Approximate values from a learned model for known or invented materials (not first-principles results).

CaRu2Ga3 (No. 191) was studied in ML-r2SCAN, where its average volume per atom equals 17.3 A^3/atom.